Estimates from a network trained on simulations for materials that may not exist (not calculations)

## YPd2(010) slab [Cmcm]
ML-r2SCAN results
surface energy: 1.3 J/m²

## ZnCoCr4Se8 [F-43m], at 300 K
ML-r2SCAN results
isotopically pure lattice thermal conductivity: 13 W/(m K)

## Ca7Mg3Fe3B2P6C9 [P-3m1]
ML-r2SCAN results
estimated band gap: 0.0 eV

## Co79Ti14Zr7 metallic glass
ML-r2SCAN results
remark: a learned potential made the glass; the modulus is about 15% above a fully relaxed glass's
Young's modulus: 144 GPa

## La15GdO24 [C2]
ML-r2SCAN results
static dielectric constant: 17

## C2H8NNaO6P2 [P-1]
ML-r2SCAN+rVV10 results
hole mass: 15 m_e

## Cu(001)/BAs(110) interface
ML-r2SCAN+rVV10 results
remark: this method failed a lab check
work of separation: 2.1 J/m²

## Y(0001)/Ti-ended PbTiO3(100) interface
ML-r2SCAN+rVV10 results
remark: this method failed a lab check
work of separation: 3.0 J/m²

## LaPtB(101) slab [Pnma]
ML-RPBE results
adsorption energy of CO by RPBE: -1.5 eV

## BeGeAs2 [Pna21], neutral Be vacancy, Be-rich
ML-r2SCAN results
formation energy: 2.5 eV

## ScTaO4 [P2/c], Sc-site Zr
an ML model of the study of a defect (r2SCAN, against HSE06's band edges) results
remark: further charges may be stable
defect's formation energy in mid-gap, under the growth that favours it: -1.4 eV

## KBaV2Se4SO [Amm2], neutral missing vanadium atom, in the vanadium-rich limit
ML-r2SCAN results
formation energy: 4.4 eV

## MgVNi2(11-20) slab [P3221]
ML-r2SCAN results
work function: 4.0 eV

## InxAl1−xAs (x = 0.5)/Hg0.25Mg0.75S0.3125Se0.6875 heterostructure grown on In0.8125Ga0.1875P(001)
ML-HSE06 with spin–orbit coupling results
remark: this method failed a lab check
hole barrier from the first layer into the second: 1.1 eV

## Ba2ThSe4 [Pbam]
ML-r2SCAN+rVV10 results
shear modulus: 21 GPa

## Zr68W18B9P5 metallic glass
ML-r2SCAN results
remark: a learned potential made the glass; the modulus is about 15% above a fully relaxed glass's
Young's modulus: 96 GPa

## GaAs/In0.25Al0.125Ga0.625P heterostructure grown on GaAs(001)
ML-HSE06 with spin–orbit coupling results
remark: this method failed a lab check
electron barrier from the first layer into the second: 0.2 eV

## NbGe2/SiGe(100) interface
ML-r2SCAN with HSE06 band edges results
remark: this method failed a lab check
electron barrier: 0.7 eV

## InAs/In0.6875Ga0.3125P on GaAs(001)
ML-HSE06 with spin–orbit coupling results
remark: this method failed a lab check
electron barrier from the first layer into the second: 0.6 eV

## ZrIrNi(013) slab [Imma]
ML-r2SCAN results
surface energy: 2.3 J/m²

## Ta2Si/c-BN(110) interface
ML-r2SCAN with HSE06 band edges results
remark: this method failed a lab check
electron barrier: 3.1 eV

## Pb2MoF8 [C2/m]
ML-r2SCAN+U results
electronic permittivity: 3.0

## monolayer SnSe2 on NiSi2(111)
ML-r2SCAN+rVV10 with HSE06 band edges results
remark: this method failed a lab check
electron barrier: 0.0 eV

## cubic Ca3BiN(110)/tetragonal HfH2(101) stack
ML-r2SCAN+rVV10 results
remark: this method failed a lab check
work of separation: 0.8 J/m²